Estimates, from a fitted model

# ML-estimated total thermal conductivity [W/(m K)]; ML-estimated highest optical phonon frequency [meV]; ML-estimated ΔH_f [eV/atom]
Zr(SeO<sub>4</sub>)<sub>2</sub> = 3.4, 123, -1.56
Sr<sub>2</sub>LaSb<sub>2</sub>PO<sub>11</sub> = 1.5, 119, -2.73
AgGd<sub>0.06</sub>Al<sub>0.94</sub>O<sub>2</sub> = 5.2, 92.4, -2.24
Nd0.02Yb0.98VO4 = 4.2, 113, -3.14
Ru<sub>0.8</sub>Ir<sub>0.2</sub>Se<sub>2</sub> = 5.9, 36.3, -0.54
Li<sub>4</sub>CdP<sub>2</sub> = 3.2, 53.4, -0.66
SrNi<sub>0.6</sub>Ca<sub>0.4</sub>Sn = 6.2, 26.6, -0.58
Cs<sub>2</sub>AgBr<sub>3</sub> = 0.31, 17.5, -1.58